Surrogate-model predictions

With ML-estimated r²SCAN+rVV10, we obtain for P63/mmc Ti2GaN(0001) on Cc Cu2SiSe3(010) (remark: this method failed a lab check: work of separation) a work of separation per unit area of 3.41 J m⁻².
Calculations on Pnnm InS (100) grown on Pnma LaCrO₃ (100) with ML-estimated r²SCAN+rVV10 yield a work of separation per unit area of 0.93 J m⁻².
With ML-estimated r²SCAN+rVV10, we obtain for TiN (001) on HfSi (210) (FeB structure) (remark: this method has passed no lab check, and failed one on pairs that react) an interface separation energy of 1.73 J m⁻².
Calculations on R-3m HgIn(10-14) on Pna21 ZnSiN2(100) with ML-estimated r²SCAN+rVV10 (remark: this method failed a lab check: work of separation) yield a work of separation per unit area of 1.4 J m⁻².